{"compound": "a-Nb–Sb–Te–Se (27 at.% Nb, 3 at.% Sb, 45 at.% Te and 25 at.% Se)", "method": "ML-r2SCAN+rVV10", "remark": "a learned potential made the glass", "elastic modulus (E) [GPa]": 29.3}
{"compound": "ScGeNbO6", "space_group": "Pna21", "system": "O migration by the vacancy mechanism, charge: -2, path: the easiest", "method": "ML-r2SCAN on a learned potential's paths", "diffusion barrier [eV]": 1.10}
{"compound": "Fdd2 Au2O3(100) on R-3m Sr3V2O8(0001)", "method": "ML-r2SCAN+rVV10 with HSE06 band edges", "VBO (film relative to the substrate) [eV]": 0.53}
{"compound": "Ti–Cu–B metallic glass (45 at.% Ti, 28 at.% Cu and 27 at.% B)", "method": "ML-r²SCAN", "remark": "a learned potential made the glass; the modulus is about 15% above a fully relaxed glass's", "elastic modulus (E) [GPa]": 146}
{"compound": "CeMg5Ru2", "space_group": "P42/ncm", "system": "(103) surface", "method": "ML-r²SCAN", "work function [eV]": 3.54}
{"compound": "monoclinic Hf₂Tc₅GeSi₂", "space_group": "P2₁/c", "method": "ML-r²SCAN", "plasma frequency [eV]": 2.45}
{"compound": "rhombohedral LuZnGaO₄", "space_group": "R3m", "method": "ML-r2SCANh", "remark": "without LO-TO splitting", "highest optical phonon frequency at Γ [1/cm]": 680}
{"compound": "a-B-La-O-N (cation ratio B:La = 73:27, N/(N+O) = 0.5)", "method": "ML-r²SCAN", "remark": "a learned potential made the glass", "dielectric constant κ (static)": 11.8}